About these data: all values are estimated by a machine-learned model of the named method and are neither calculated nor measured. Some random noise has been added.

Density functional theory with ML-HSE06 puts the binding energy (drop in energy from two distant neutral defects to one neutral pair) for a defect pair in SiGe, ordered as zinc blende (the real alloy is random) with an extra Ru atom between lattice sites next to the N_i defect at about 1.42 eV.
For a single Pt interstitial added to a single Sb3V defect in Ge (Fd-3m) (remark: all defects neutral), ML-HSE06 gives the stepwise interstitial binding energy as 2.6 eV.
With exchange and correlation described by ML-HSE06, the neutral-pair binding energy (positive when the pair is more stable than its separate neutral parts) for a pair of adjacent defects in SiGe, ordered as zinc blende (the real alloy is random) comprising the H_i defect and one Ca atom in place of a host Si atom is about 2.2 eV.
Entry for the vacancy-centred Bi3V cluster in silicon with an interstitial Cr atom attached: ML-HSE06 capture energy (drop in energy on adding one neutral interstitial to the neutral cluster) = 1.52 eV.
The ML-HSE06 result for the total vacancy-dopant binding energy of the SAs2V complex in Ge (remark: all defects neutral) is about 5.5 eV.
Note on F at an interstitial site trapped by the dopant-decorated vacancy Si2V in Ge: capture energy (drop in energy on adding one neutral interstitial to the neutral cluster) with ML-HSE06 is 2.6 eV.
For the nearest-neighbour pair of one C atom in an interstitial position and substitutional Li on the Si site in SiGe, ordered as zinc blende (the real alloy is random) (remark: all defects neutral), the defect-pair binding energy expected from ML-HSE06 is 1.9 eV.
As for an interstitial Ni atom immediately neighbouring Se occupying one Si site in silicon, the pair dissociation energy (energy needed to split the neutral pair into isolated neutral defects) with ML-HSE06 comes out at 0.78 eV.
According to ML-HSE06, the pair dissociation energy (energy needed to split the neutral pair into isolated neutral defects) for a single Na interstitial and Nb at an interstitial site in adjacent positions in the germanium lattice equals about 1.15 eV.
Within ML-HSE06, the binding energy (neutral pair relative to its separate neutral parts, positive if bound) for substitutional N on the Si site next to substitutional Y on the Si site in SiGe, ordered as zinc blende (the real alloy is random) comes to 1.8 eV.
Within the ML-HSE06 approximation, the neutral complex binding energy for the nearest-neighbour pair of one Pd atom in place of a host Ge atom and Zn substituting for Si in SiGe, ordered as zinc blende (the real alloy is random) takes the value 0.51 eV.
What does ML-HSE06 give for the binding energy (energy released when two neutral defects form a neutral pair) of the Mn_i defect immediately neighbouring an extra Nb atom between lattice sites in SiGe? 1.0 eV.
For the pairwise binding energy for an extra Zn atom between lattice sites and the Cl_i defect on neighbouring sites in Ge (Fd-3m) (remark: all defects neutral), the ML-HSE06 value is about 0.8 eV.
The ML-HSE06 result for the interstitial trapping energy (energy before capture minus energy after, neutral charge states throughout) of the defect in silicon made by adding the Cr interstitial to a dopant-vacancy complex of composition Bi4V is 0.7 eV.
Applied to the Al_i defect in the first coordination shell of Cu on the Si sublattice in SiGe (remark: all defects neutral), ML-HSE06 gives the pair binding energy as 2.9 eV.
Note on In at a site normally held by Ge as a nearest neighbour of a single Na interstitial in germanium: pairing energy (isolated neutral defects minus neutral pair, positive if bound) with ML-HSE06 is 1.3 eV.
For the 1NN complex of a single Fe atom replacing Ge with the Sr_Ge substitutional defect in SiGe (F-43m), the ML-HSE06 neutral-state binding energy is about 1.53 eV.
